crystal	symmetry	case	method	remark	result
Rb3GePSe7	P-1, no. 2	Se-site N	ML-r2SCAN+rVV10 with HSE06 band edges	further charges may be stable	trap level Et − Ev (0/-1) 1.00 eV
LaRu3Ga4	P4/mmm	(111) surface	ML-r²SCAN	-	work function Φ 4.02 eV
LaB6/AlGaN2(000-1) contact	-	-	ML-r2SCAN with HSE06 band edges	this method failed a lab check	ΦBn 1.85 eV
BaSb2Se4	P21/c	-	ML-HSE	-	estimated VBM–CBM gap 1.64 eV